Estimates, from a fitted model

For each compound: ML-estimated thermal conductivity κ [W/(m K)]; ML-estimated melting point [K]; ML-estimated formation enthalpy [eV/atom]; ML-estimated Debye temperature [K]; ML-estimated mean atomic volume [Å³]
EuZn2Bi2 is 2.3 1060 -0.47 168 28.4
MgHo2Si2 [P4/mbm, tetragonal] is 17 1942 -0.75 388 21.2
GaMg3As3 is 2.2 1293 -0.59 304 22.7
CoS3As is 3.5 873 -0.35 264 19.11
Cu3NbS3.51O0.49 [P-43m, cubic] is 2.7 1377 -0.76 289 19.66
GeTe3P is 1.0 727 -0.06 184 28.8
HfTe0.1S1.9 is 4.5 1741 -1.73 230 23.0
LaGe3As9Co4 is 3.0 1339 -0.41 375 17.36
ZrNa2TeS6 is 1.2 957 -1.04 248 23.6
Gd2Sr3Sb4 is 1.3 1767 -1.22 208 32.8
Sr3As2O6 is 2.1 1379 -2.54 319 16.71
Na2Ge6O13 is 4.2 1449 -2.02 461 11.99
Ag9Zn3KTe8 is 0.27 1000 -0.32 137 26.1
Ge2B2O7 is 8 1187 -2.27 547 11.03
Ta2MnPtS7 is 5.0 1472 -0.95 247 19.49
Fe0.09TiCo0.91O3 is 3.6 1749 -2.52 562 10.30
LiY0.7Lu0.3F4 is 4.3 1121 -4.05 401 11.83
Tb4SrO7 is 1.9 2474 -3.72 400 14.68
NbSe5 [Cmcm, orthorhombic] is 7.4 871 -0.48 171 24.7
In2Ca5S6 is 1.8 1553 -1.88 310 24.5
GePbS2 is 0.8 976 -0.47 192 23.4
CoTmCa is 8 964 -0.10 187 26.3
Zr0.3Ti0.7S3 is 3.0 1319 -1.36 322 19.02
Sc2Ge4SeO14 is 4.6 1405 -2.17 472 12.98
Mg2Ge0.29Si0.71 is 4.0 1347 -0.28 539 21.4